Surrogate-model predictions

A nearest-neighbor S_N–F_i pair in h-BN (space group P6_3/mmc) was studied in ML-HSE, where its binding energy of the complex for Fermi energy at the valence band edge (positive = bound) equals -0.4 eV. A nearest-neighbor Sc_Zr–Fe_i pair in monoclinic ZrO2 was studied in ML-HSE, where its binding energy of the complex for (Sc_Zr–Fe_i) (q = +1) formed from Sc_Zr (q = -1) + Fe_i (q = +2) (positive = bound) equals 0.76 eV. A nearest-neighbor Mg_In–K_i pair in InGaZnO4 (space group P2/m) (alloy with ordered site occupancy) was studied in ML-estimated HSE, where its binding energy of the complex for Fermi energy at the conduction band edge (positive = bound) equals 0.61 eV. Within ML-predicted HSE, a nearest-neighbor S_Ge–Te_Ge pair in diamond-cubic Ge (space group Fd-3m) is found to have a binding energy of the complex for neutral defects (positive = bound) of 1.67 eV. Within ML-HSE, a nearest-neighbor V_O–Ni_i pair in monoclinic HfO2 (space group P2_1/c) is found to have a binding energy of the complex for (V_O–Ni_i) (q = +1) formed from V_O (q = +1) + Ni_i (q = 0) (positive = bound) of 0.98 eV. N on C's site next to interstitial Cu in C (space group Fd-3m) was studied in surrogate HSE, where its binding energy of the complex for (N_C–Cu_i) (q = -1) formed from N_C (q = -1) + Cu_i (q = 0) (positive = bound) equals 2.59 eV. A nearest-neighbor Lu_Al–Cr_i pair in alpha-Al2O3 (space group R-3c) was studied in ML-estimated HSE, where its binding energy of the complex for (Lu_Al–Cr_i) (q = 0) formed from Lu_Al (q = 0) + Cr_i (q = 0) (positive = bound) equals 0.47 eV. Ge on Y's site next to interstitial Fe in cubic Y2O3 (space group Ia-3) was studied in ML-estimated HSE, where its binding energy of the complex for neutral defects (positive = bound) equals 1.97 eV. Within estimated HSE, Be on W's site next to Mg on W's site in 2H-WSe2 (space group P63/mmc) is found to have a binding energy of the complex for (Be_W–Mg_W) (q = 0) formed from Be_W (q = 0) + Mg_W (q = 0) (positive = bound) of 1.35 eV. Within estimated HSE, Be on In's site next to interstitial O in bixbyite In2O3 (space group Ia-3) is found to have a binding energy of the complex for Fermi energy at mid-gap (positive = bound) of 1.34 eV. Within ML-estimated HSE, a nearest-neighbor Ge_Mg–Sn_Mg pair in MgO (space group Fm-3m) is found to have a binding energy of the complex for (Ge_Mg–Sn_Mg) (q = +4) formed from Ge_Mg (q = +2) + Sn_Mg (q = +2) (positive = bound) of -1.66 eV. A nearest-neighbor F_N–Fe_i pair in hexagonal GaN was studied in surrogate HSE, where its binding energy of the complex for Fermi energy at mid-gap (positive = bound) equals -0.62 eV. A nearest-neighbor P_C–V_Si pair in 3C-SiC (space group F-43m) was studied in ML-predicted HSE, where its binding energy of the complex for Fermi energy at the valence band edge (positive = bound) equals 1.5 eV. Within estimated HSE, a nearest-neighbor Ti_Si–K_i pair in β-Si3N4 (space group P6_3/m) is found to have a binding energy of the complex for (Ti_Si–K_i) (q = 0) formed from Ti_Si (q = -1) + K_i (q = +1) (positive = bound) of 1.01 eV. Si on Se's site next to interstitial F in zinc-blende ZnSe (space group F-43m) was studied in ML-estimated HSE, where its binding energy of the complex for neutral defects (positive = bound) equals 1.05 eV. A nearest-neighbor Ga_Ti–Y_Ti pair in anatase (TiO2) was studied in ML-estimated HSE, where its binding energy of the complex for neutral defects (positive = bound) equals 0.71 eV.